| compound | symmetry | method | result |
|---|---|---|---|
| cubic Al2Ca4FePt5Si2 | Fm-3m | ML-r²SCAN | predicted energy band gap 0.00 eV |
| tetragonal PbPt3Sn5 (1 1 3) | P4/nmm | ML-r²SCAN | work function φ 4.35 eV |
| monoclinic MoNiO6Sc2 | P21/c | ML-HSE06, on the structure from r²SCAN+U | electronic contribution to the dielectric constant 5.28 |
| orthorhombic Au2Ba4Sr | Ima2 | ML-r²SCAN | formation energy per atom -0.45 eV atom⁻¹ |